Machine-learning estimates for possibly hypothetical materials (not calculations):

[ML-r2SCAN] Cs₂Mg₂Sn₂Sr [P2₁/m, no. 11]: valence-band hole effective mass = 0.81 m₀
[ML-r2SCAN] NbB on top of Ga₂AsP (110): interface energy E_int = 1.41 J/m2